Calculated results with some random noise added

Within approximate HSE06, the O interstitial and the Cl-on-C substitution on neighbouring sites in 4H-SiC (space group P63mc) is found to have a binding energy (positive if they attract) (Cl_C(+1) + O_i(0) → Cl_C–O_i(+1)) of 3 eV.
W on Hf's site next to Zr on Hf's site in monoclinic HfO2 was studied in approximate HSE06, where its binding energy (positive if they attract) (between neutral defects) equals -0.26 eV.
Within approximate HSE06, a single F atom replacing O immediately neighbouring Ge on the Zr sublattice in monoclinic ZrO2 is found to have a binding energy (positive if they attract) (F_O(+1) + Ge_Zr(0) → F_O–Ge_Zr(+1)) of 0.73 eV.
Sn at a Si site paired with a F_i interstitial in diamond cubic Si (space group Fd-3m) was studied in approximate HSE06, where its pair binding energy for a Fermi level at mid-gap equals 0.07 eV.
Li at a site normally held by Ga adjacent to Sn occupying one Ga site in β-Ga2O3 was studied in approximate HSE06, where its fixed-charge binding energy (q = +1) equals 0.64 eV.
Within approximate HSE06, S on As's site next to Si on Ga's site in zinc-blende GaAs (space group F-43m) is found to have a fixed-charge binding energy (q = +1) of 0.12 eV.
C on S's site next to a vacancy of Mo in 2H-MoS2 (space group P63/mmc) was studied in approximate HSE06 (remark: C_S–v_Mo(-2) can rearrange into a lower defect; C_S–v_Mo can rearrange into a lower defect), where its complex binding energy for total charge -2 equals 1.29 eV.
Within approximate HSE06, a S_N substitution beside Hf substituting for Al in wurtzite AlN is found to have a binding energy (positive if they attract) (Hf_Al(+1) + S_N(+1) → Hf_Al–S_N(+2)) of -0.82 eV.
Substitutional Mg on the Ti site as a nearest neighbour of Sc occupying one Ti site in tetragonal SrTiO3 (space group I4/mcm) was studied in approximate HSE06 (remark: sensitive to the host's soft mode; the perfect host can distort, which the reference lacks; Mg_Ti–Sc_Ti(-1) has rearranged away from the named sites; the host may rearrange around Mg_Ti–Sc_Ti(-1); the host may rearrange around Mg_Ti(0)), where its defect-pair binding energy for Mg_Ti(0) + Sc_Ti(-1) → Mg_Ti–Sc_Ti(-1) equals -0.41 eV.
Within approximate HSE06, a Ga_Si substitution paired with a Li_i interstitial in alpha-quartz SiO2 (remark: Ga_Si–Li_i can rearrange into a lower defect) is found to have a neutral binding energy of 7.15 eV.
Bi on Ge's site next to In on Ge's site in diamond-cubic Ge (space group Fd-3m) was studied in approximate HSE06, where its charge-neutral pair binding energy equals 1.8 eV.
Ti on Al's site next to interstitial H in alpha-Al2O3 (space group R-3c) was studied in approximate HSE06, where its pair binding energy for a Fermi level at mid-gap equals 0.23 eV.
Within approximate HSE06, Zn on the Ga site beside C substituting for N in wurtzite GaN is found to have a fixed-charge binding energy (q = -2) of -1.05 eV.
A W_Hf substitution beside substitutional aluminum on the zirconium sublattice in HfZrO4 (space group Pc) (an ordered alloy) was studied in approximate HSE06, where its neutral complex dissociation energy equals 3 eV.